# Predictions of a model fitted to DFT for possibly hypothetical materials (not calculations)

| Formula | Theory | Remark | Result |
|---|---|---|---|
| glassy As59S41 | ML-r2SCAN | a learned potential made the glass | static relative permittivity 10.4 |
| TlCl(100)/Cu2GeSe3(010) heterostructure | ML-r²SCAN+rVV10 with HSE06 band edges | - | valence band offset of TlCl with respect to Cu2GeSe3 -0.64 eV |